Approximate values from a learned model for real and hypothetical materials (not simulated directly)

ML-DFT-r2SCAN predicts that the Y-Pd compound YPd2 (Imma, no. 74) has an electron-phonon resistivity at 300 K of 20.5 μΩ·cm.
ML-DFT-r2SCAN gives amorphous Hf57Nb33Fe10 oxide (remark: a learned potential made the glass) a static relative permittivity of 19.9.
ML-HSE06 with spin–orbit coupling predicts that an InAsP (P fraction 0.9375)/In0.6875Ga0.3125As0.5625P0.4375 heterostructure (substrate: GaAs0.5625Sb0.4375(110)) (remark: this method failed a lab check) has a CBM of In0.6875Ga0.3125As0.5625P0.4375 relative to InAs0.0625P0.9375 of -0.17 eV.
ML-DFT-r2SCAN gives the GaN(0001)–MgRh interface a γ_int of 1.48 J/m^2.
ML-RPBE predicts that the (10-13) surface of Dy-Tl compound Dy4Tl5 (P63/mcm, no. 193) has an energy of hydrogen adsorption with the revised Perdew–Burke–Ernzerhof (RPBE) functional of -0.63 eV.
ML-r2SCAN+rVV10 with HSE06 band edges gives Pm-3m HfRu(110) on Pnma BaBr2(001) (remark: this method failed a lab check) an n-type SBH of 1.26 eV.
ML-HSE06 with spin–orbit coupling predicts that a CdSe/In0.125Ga0.875As0.5P0.5 heterostructure (substrate: GaAs(001)) (remark: this method failed a lab check) has a VBM of CdSe relative to In0.125Ga0.875As0.5P0.5 of -0.39 eV.
ML-r2SCAN+rVV10 with HSE06 band edges gives the CdTe(110)/CuGaS2(101) heterojunction a VBM of CdTe relative to CuGaS2 of 0.08 eV.
ML-DFT-r2SCAN gives the sodium lithium vanadium oxide Na2Li4V2O9 (C2, no. 5) (at T = 300 K) an isotopically pure lattice thermal conductivity of 1.68 W m⁻¹ K⁻¹.
ML-r2SCAN with HSE06 band edges predicts that Ag on Zn's site in BaZn(CO3)F2 (P63/m) (in the growth that favours it most) (remark: further charges may be stable) has a midgap formation energy of 0.51 eV.
ML-r2SCAN+U predicts that the copper iron tin oxide CuFe2SnO6 (Cmm2, no. 35) (remark: without LO-TO splitting) has a highest Γ-point phonon frequency of 687 cm^-1.
ML-DFT-r2SCAN gives Bi as a dilute alloying solute in fcc gallium a dissolution energy from the elemental solute of 1.20 eV.
ML-r2SCAN+rVV10 with HSE06 band edges predicts that a TiN(100) contact on BaI2(001) (remark: this method failed a lab check) has an n-type SBH of 0.90 eV.
ML-r2SCAN+rVV10 gives P63/mmc BN(0001) on P3121 Se(10-10) (remark: this method failed a lab check) an interface separation energy of 0.28 J/m^2.
ML-HSE06 with spin–orbit coupling gives ZnSe/Zn0.75Cd0.25Se0.9375Te0.0625 on ZnSe(001) (remark: this method failed a lab check) a VBM of ZnSe relative to Zn0.75Cd0.25Se0.9375Te0.0625 of -0.23 eV.
ML-r2SCAN+rVV10 gives the yttrium indium bismuth telluride Y6In11Bi3Te30 (P-43n, no. 218) (at T = 300 K) an isotopically pure lattice thermal conductivity of 0.55 W m⁻¹ K⁻¹.